Estimated by a model fitted to DFT

Ir3Si(101) on MgCl2(0001); ML-estimated r2SCAN+rVV10 (remark: this method failed a lab check: work of separation); work of interfacial separation 0.28 J m⁻²
NbB(001) on Ba3In2O6(001); ML-estimated r2SCAN+rVV10 (remark: this method failed a lab check: work of separation); work of interfacial separation 2.18 J m⁻²